Machine-learning estimates, not calculations

compound	method	remark	result
cubic MgAu(111) grown on Heusler Co2FeSi(100)	surrogate r2SCAN+rVV10	-	work of separation (WoS) 2.47 J/m2
Ca(001) in contact with fluorite-structured NiSi2(110)	surrogate r2SCAN+rVV10	this method has passed no lab check, and failed one on pairs that react	interfacial cleavage energy 2.19 J/m2
Fm-3m KBr(110) on P3221 CaIr2P2(10-10)	surrogate r2SCAN+rVV10	-	work of separation (WoS) 0.63 J/m2
Fm-3m Au(100) on Fd-3m ZnFe2O4(100)	surrogate r2SCAN+rVV10	this method failed a lab check: work of separation	work of separation (WoS) 1.37 J/m2